ML estimates for known or invented materials (not calculations):

At the ML-DFT (r2SCAN) level, MnRhSi2 [P21] shows a magnetisation μ_0M of 0.055 T.